A fitted model's guesses for real and hypothetical materials (not simulated directly)

At the ML-r2SCAN+rVV10 level, 2L-Bi2TeSe2 (remark: this method failed a lab check) shows a W_sep of 0.291 J/m².
According to ML-r2SCAN+rVV10, orthorhombic cesium indium germanide CsInGe4 (space group Pnma) has a predicted electronic band gap of 0.82 eV.